Estimates for ideal, clean interfaces

* TaNi2(112) with a ScPd3(100) overlayer: ML-r2SCAN+rVV10 work of separation 4.1 J/m²
* MgV2O6(10-1) with a Th(100) overlayer: ML-r2SCAN+rVV10 (remark: this method failed a lab check: work of separation) work of separation 3.6 J/m²
* NbO(100) with an Y3Ge5(010) overlayer: ML-r2SCAN+rVV10 work of separation 2.5 J/m²
* MnIr(110) with an YB4(100) overlayer: ML-r2SCAN+rVV10 work of separation 3.4 J/m²
* Pm-3m RuAl(110) on Cmcm VB(111): ML-r2SCAN+rVV10 work of separation 4.8 J/m²
* Hf(10-11) with a TaP(101) overlayer: ML-r2SCAN+rVV10 work of separation 5.2 J/m²
* hexagonal CdSe(0001)A with a CuAu(001) overlayer: ML-r2SCAN+rVV10 (remark: this method failed a lab check: work of separation) work of separation 1.4 J/m²
* RbTmS2(0001) with a Pt2Te3(0001) overlayer: ML-r2SCAN+rVV10 (remark: this method failed a lab check: work of separation) work of separation 0.3 J/m²
* CaZnF4(001) with a rhombohedral LaAlO3(01-12) overlayer: ML-r2SCAN+rVV10 work of separation 1.8 J/m²
* SrCaSi(001) with a HfB2(0001) overlayer: ML-r2SCAN+rVV10 (remark: this method failed a lab check: work of separation) work of separation 2.2 J/m²
* AlNbO4(20-1) with a Mn2Au(001) overlayer: ML-r2SCAN+rVV10 (remark: this method failed a lab check: work of separation) work of separation 1.2 J/m²
* NdCd(110) with a MoN(10-10) overlayer: ML-r2SCAN+rVV10 work of separation 3 J/m²
* Pm-3m LuMg(100) on I4/mcm Hf2Ge(101): ML-r2SCAN+rVV10 work of separation 2.7 J/m²
* ScNiSb(110) with a SrBi2O4(100) overlayer: ML-r2SCAN+rVV10 work of separation 1.1 J/m²
* I4/mcm W5Si3(101) on Cmcm MgTi2O5(001): ML-r2SCAN+rVV10 (remark: this method failed a lab check: work of separation) work of separation 2 J/m²
* Li3Sb(111) with a Sn(110) overlayer: ML-r2SCAN+rVV10 (remark: this method failed a lab check: work of separation) work of separation 0.7 J/m²
* Cs2HgO2(001) with a 6H SiC(0001)A overlayer: ML-r2SCAN+rVV10 work of separation 0.4 J/m²
* Cr2AlC(0001) with a Ni3Si(111) overlayer: ML-r2SCAN+rVV10 work of separation 5.2 J/m²
* WC(11-20) with a Pd2B(101) overlayer: ML-r2SCAN+rVV10 work of separation 4.3 J/m²
* AlInP2(112) [zincblende (110)] with a SrTiO3(110) overlayer: ML-r2SCAN+rVV10 work of separation 1.5 J/m²
* WB2(0001) with an YIr2(110) overlayer: ML-r2SCAN+rVV10 work of separation 5.3 J/m²
* CaO(001) (rock salt structure)–Na(110) interface: ML-r2SCAN+rVV10 (remark: this method failed a lab check: a work of adhesion's change between two substrates) work of separation 0.3 J/m²
* Fe3Si(111) with a HfRu(111) overlayer: ML-r2SCAN+rVV10 work of separation 4.4 J/m²
* Sr2NI(10-11) with a NiSi(001) overlayer: ML-r2SCAN+rVV10 (remark: this method failed a lab check: work of separation) work of separation 1.6 J/m²
* YPt2(110) with a NbSb2(20-1) overlayer: ML-r2SCAN+rVV10 work of separation 2.4 J/m²
* WSe2(0001) with a MgCu2(111) overlayer: ML-r2SCAN+rVV10 (remark: this method failed a lab check: work of separation) work of separation 0.9 J/m²
* MgSe2(110) with a HfW2(110) overlayer: ML-r2SCAN+rVV10 (remark: this method failed a lab check: work of separation) work of separation 3.6 J/m²
* NbSe2(0001) with a TiB2(10-11) overlayer: ML-r2SCAN+rVV10 work of separation 1.3 J/m²
* Sb2Te3(0001) with a Cr(110) overlayer: ML-r2SCAN+rVV10 (remark: this method failed a lab check: work of separation) work of separation 1.5 J/m²
* Ni3Se2(10-11) with a TiN(100) overlayer: ML-r2SCAN+rVV10 work of separation 1.3 J/m²
* Nb3B4(101) with a Rh(110) overlayer: ML-r2SCAN+rVV10 work of separation 5.4 J/m²
* cubic SrZrO3(110) with a CsF(110) overlayer: ML-r2SCAN+rVV10 work of separation 0.8 J/m²